None of the values below was calculated or measured; each is a machine-learned estimate of what the named method would yield. Some random noise has been added.

Property: relaxed interfacial work of separation; system: the Ag(001)/tugarinovite-type MoO2(100) stack with 1.3e15 H atoms per square centimetre between the layers (remark: this method has passed no lab check, and failed one on pairs that react); ML-r2SCAN+rVV10 value: 1.2 J/m2.
The entry for TiSi2(001) (C49 structure) coated with Au(111), with 0.38 ML of Cr at the boundary (remark: this method has passed no lab check, and failed one on pairs that react) records the ML-r2SCAN+rVV10 separation energy per unit area (after relaxation, impurity kept on the side that minimizes the energy) as 2.8 J/m².
If ML-r2SCAN is used for the NiAl(110)/FeB-type ZrSi(111) interface after the addition of Zr at a coverage of 0.56 ML (remark: not checked against measurements), the resulting impurity-modified work of separation is 2.6 J/m2.
Note that the ML-r2SCAN+rVV10 work of separation after relaxation for the Ga(010)/Ta-ended tungsten carbide-type TaN(10-11) boundary decorated with 4.4e14 Cl atoms per square centimetre (remark: this method has passed no lab check, and failed one on pairs that react) is about 1.3 J/m².
The entry for an interface holding 3.5 atoms of C per square nanometre between Cd(0001) and LaOBr(001) (matlockite structure) (remark: not checked against measurements) records the ML-r2SCAN work of separation as 0.2 J/m².
What does ML-r2SCAN+rVV10 give for the work of separation after relaxation of Sb(0001) on ZnO(10-10) (wurtzite structure) with 8.0 O atoms per square nanometre trapped beneath the film (remark: this method failed a lab check: a work of adhesion's change between two substrates)? 0.5 J/m2.
The ML-r2SCAN relaxed separation energy per unit area for fluorite-type CaF2(111) covered first with an amount of B equivalent to 0.62 ML and then with Pt(111) (remark: not checked against measurements) is 0.5 J/m2.
The relaxed separation work (lower of the values for leaving the impurity on the film or on the substrate) for the Mo(110)-on-SrO-ended SrTiO3(001) (cubic perovskite structure) interface carrying 4.9 atoms/nm² of B (remark: this method failed a lab check: a work of adhesion's change between two substrates), according to ML-r2SCAN+rVV10, is 1.9 J/m².
The ML-r2SCAN+rVV10 number for the relaxed adhesion energy (work per area to split the interface, minimized over which surface keeps the impurity) of a film of Au(111) on NbSi2(11-21) (C40 structure) with 7.8e14 atoms/cm² of Ti at the interface (remark: this method has passed no lab check, and failed one on pairs that react) is 3.8 J/m2.
ML-r2SCAN+rVV10 | the Cr(110)/Zr-ended Zr2SnC(0001) (211 MAX structure) interface with 13.3 atoms of H per square nanometre (remark: this method has passed no lab check, and failed one on pairs that react) | relaxed work of separation (cost per unit area of detaching the film, with the impurity on the more favourable face) | about 2.98 J/m2
In the case of the Sn(100)/tungsten carbide-type TaN(10-10) boundary decorated with an amount of B equivalent to 3/4 ML (remark: not checked against measurements), the relaxed separation work (lower of the values for leaving the impurity on the film or on the substrate) from ML-r2SCAN is about 1.1 J/m2.
The relaxed work of separation (impurity left on the energetically preferred surface) obtained with ML-r2SCAN for an overlayer of TiN(001) on C49-type TiSi2(111) with 1.5e14 H atoms per square centimetre at the buried interface (remark: not checked against measurements) is 0.8 J/m².
Property: work of adhesion (energy per area to part the interface into relaxed surfaces, leaving the impurity where the energy is lower); system: the Au(111)/MoB(112) (α-MoB structure) junction incorporating 3.5e14 atoms/cm² of B (remark: not checked against measurements); ML-r2SCAN value: 2.00 J/m2.
For a layer of Sb(0001) on a substrate of TiSi2(111) (C54 structure) with 1.29 ML of B sandwiched between them (remark: this method has passed no lab check, and failed one on pairs that react), the ML-r2SCAN+rVV10 separation energy per unit area (after relaxation, impurity kept on the side that minimizes the energy) is 0.59 J/m2.
